Properties predicted by machine learning for known or invented materials.

| Crystal | Functional | Remark | Result |
|---|---|---|---|
| amorphous Ca2Sc2O5 on monolayer MoS2 | ML-r2SCAN with hybrid band edges | a learned potential made the glass; this method failed a lab check | conduction band offset (Ca2Sc2O5 relative to MoS2) 3.37 eV |
| Sc0.8Ti0.2O1.6/SiGe3 interface | ML-r2SCAN with hybrid band edges | a learned potential made the glass; this method failed a lab check | conduction band offset (Sc0.8Ti0.2O1.6 relative to SiGe3) 1.84 eV |
| Si0.6Zr0.4O1.22N0.52/GaN interface | ML-r2SCAN with hybrid band edges | a learned potential made the glass; this method failed a lab check | conduction band offset (Si0.6Zr0.4O1.22N0.52 relative to GaN) 1.98 eV |
| Ta2O5/3C-SiC interface | ML-r2SCAN with hybrid band edges | a learned potential made the glass; this method failed a lab check | conduction band offset (Ta2O5 relative to 3C-SiC) 1.32 eV |
| Sr0.6Hf0.4O1.4/InGaAs2 interface | ML-r2SCAN with hybrid band edges | a learned potential made the glass; this method failed a lab check | conduction band offset (Sr0.6Hf0.4O1.4 relative to InGaAs2) 2.56 eV |
| amorphous Nd0.6Sc0.4O1.5 on monolayer WS2 | ML-r2SCAN with hybrid band edges | a learned potential made the glass; this method failed a lab check; 4f levels left out | conduction band offset (Nd0.6Sc0.4O1.5 relative to WS2) 3.17 eV |
| Nb0.6Zr0.4O2.3/Si interface | ML-r2SCAN with hybrid band edges | a learned potential made the glass; this method failed a lab check | conduction band offset (Nb0.6Zr0.4O2.3 relative to Si) 0.36 eV |
| Mg0.7Al0.3O0.84N0.21/ML MoS2 interface | ML-r2SCAN with hybrid band edges | a learned potential made the glass; this method failed a lab check | conduction band offset (Mg0.7Al0.3O0.84N0.21 relative to MoS2) 2.47 eV |
| amorphous Al0.8Nd0.2O1.5 on Ge | ML-r2SCAN with hybrid band edges | a learned potential made the glass; this method failed a lab check; 4f levels left out | conduction band offset (Al0.8Nd0.2O1.5 relative to Ge) 2.87 eV |
| AlO0.6N0.6/Ge interface | ML-r2SCAN with hybrid band edges | a learned potential made the glass; this method failed a lab check | conduction band offset (Al1O0.6N0.6 relative to Ge) 2.00 eV |
| BaZrO3/Si3Ge interface | ML-r2SCAN with hybrid band edges | a learned potential made the glass; this method failed a lab check | conduction band offset (BaZrO3 relative to Si3Ge) 1.71 eV |
| Si0.7Sn0.3O2/Ga2AsP interface | ML-r2SCAN with hybrid band edges | a learned potential made the glass; this method failed a lab check | conduction band offset (Si0.7Sn0.3O2 relative to Ga2AsP) 0.86 eV |
| Ga0.7In0.3O1.5/GaN interface | ML-r2SCAN with hybrid band edges | a learned potential made the glass; this method failed a lab check | conduction band offset (Ga0.7In0.3O1.5 relative to GaN) -0.69 eV |
| La0.7Zn0.3O1.16N0.13/GaN interface | ML-r2SCAN with hybrid band edges | a learned potential made the glass; this method failed a lab check | conduction band offset (La0.7Zn0.3O1.16N0.13 relative to GaN) 1.04 eV |
| Ta0.6Ti0.4O2.3/GaN interface | ML-r2SCAN with hybrid band edges | a learned potential made the glass; this method failed a lab check | conduction band offset (Ta0.6Ti0.4O2.3 relative to GaN) 0.97 eV |
| ScBN2/GaN interface | ML-r2SCAN with hybrid band edges | a learned potential made the glass; this method failed a lab check | conduction band offset (ScBN2 relative to GaN) 1.18 eV |